Estimates for ideal, clean interfaces

| Formula | Functional | Remark | Result |
|---|---|---|---|
| Fm-3m Co(110) on R-3 ZnSnF6(01-12) | estimated r2SCAN+rVV10 | this method failed a lab check: work of separation | work of interfacial separation 0.63 J m-2 |
| AgI(110) [F-43m] on a CdS(11-20) [P6<sub>3</sub>mc] substrate | estimated r2SCAN+rVV10 | - | work of interfacial separation 0.29 J m-2 |
| P63/mmc MnBi(10-10) on P213 FeSi(110) | estimated r2SCAN+rVV10 | this method failed a lab check: work of separation | work of interfacial separation 2.3 J m-2 |
| Mg(0001) [P6<sub>3</sub>/mmc] on a TiAl(101) [P4/mmm] substrate | estimated r2SCAN+rVV10 | - | work of interfacial separation 2.05 J m-2 |
| I-42m NiSi3P4(100) on C2/c YNbO4(010) | estimated r2SCAN+rVV10 | - | work of interfacial separation 0.43 J m-2 |
| C2/m CuAl(001) on Pnma CaZrO3(001) | estimated r2SCAN+rVV10 | this method failed a lab check: work of separation | work of interfacial separation 1.43 J m-2 |
| Li(110) coating on scheelite-type PbWO<sub>4</sub>(101) | estimated r2SCAN+rVV10 | this method failed a lab check: a work of adhesion's change between two substrates | work of separation (WoS) 1.25 J m-2 |
| Pm-3m HoMg(110) on P21/m HfTe3(001) | estimated r2SCAN+rVV10 | - | work of interfacial separation 1.71 J m-2 |
| NiGe(001) [Pnma] on a CoGa(111) [Pm-3m] substrate | estimated r2SCAN+rVV10 | - | work of interfacial separation 3.38 J m-2 |
| LaGaO<sub>3</sub>(001) [Pnma] on a Si<sub>3</sub>N<sub>4</sub>(10-10) [P31c] substrate | estimated r2SCAN+rVV10 | - | work of interfacial separation 3.93 J m-2 |
| Pm-3m TmIn3(110) on P21/c Co2Al9(101) | estimated r2SCAN+rVV10 | - | work of interfacial separation 2.27 J m-2 |
| P63/mmc Dy(10-11) on P4/mmm TaRu(110) | estimated r2SCAN+rVV10 | - | work of interfacial separation 3.49 J m-2 |
| Ta<sub>2</sub>Te<sub>3</sub>(20-1) [C2/m] on a Nb<sub>3</sub>Pt(100) [Pm-3n] substrate | estimated r2SCAN+rVV10 | - | work of interfacial separation 1.69 J m-2 |
| Y<sub>2</sub>GeO<sub>5</sub>(20-1) [C2/c] on a Nb<sub>2</sub>O<sub>5</sub>(001) [C2/c] substrate | estimated r2SCAN+rVV10 | - | work of interfacial separation 1.56 J m-2 |
| SiTe<sub>2</sub>(10-10) [P-3m1] on a La<sub>2</sub>SiO<sub>5</sub>(100) [P2<sub>1</sub>/c] substrate | estimated r2SCAN+rVV10 | this method failed a lab check: work of separation | work of interfacial separation 0.37 J m-2 |
| MnIr(101) [P4/mmm] on a V<sub>3</sub>S(101) [I-42m] substrate | estimated r2SCAN+rVV10 | - | work of interfacial separation 3.74 J m-2 |
| HoTe(100) [Fm-3m] on a Cr<sub>3</sub>C<sub>2</sub>(101) [Pnma] substrate | estimated r2SCAN+rVV10 | - | work of interfacial separation 2.29 J m-2 |
| NiSb<sub>2</sub>(110) [Pnnm] on a PtGe(001) [Pnma] substrate | estimated r2SCAN+rVV10 | - | work of interfacial separation 1.86 J m-2 |
| Pa-3 CuS2(100) on C2/m Ni3Sn4(001) | estimated r2SCAN+rVV10 | - | work of interfacial separation 1.25 J m-2 |
| Rh(111) coating on C-terminated tungsten carbide-type WC(0001) | estimated r2SCAN+rVV10 | this method has passed no lab check, and failed one on pairs that react | work of separation (WoS) 5.58 J m-2 |
| MgCN<sub>2</sub>(01-12) [R-3m] on a GeO<sub>2</sub>(110) [P4<sub>2</sub>/mnm] substrate | estimated r2SCAN+rVV10 | - | work of interfacial separation 0.73 J m-2 |
| NbRh<sub>3</sub>(110) [Pm-3m] on an Ir(100) [Fm-3m] substrate | estimated r2SCAN+rVV10 | - | work of interfacial separation 5.84 J m-2 |
| NbAs<sub>2</sub>(001) [C2/m] on a CoSi<sub>2</sub>(110) [Fm-3m] substrate | estimated r2SCAN+rVV10 | - | work of interfacial separation 3.17 J m-2 |
| F-43m BeS(110) on P-421m AgYTe2(001) | estimated r2SCAN+rVV10 | - | work of interfacial separation 0.32 J m-2 |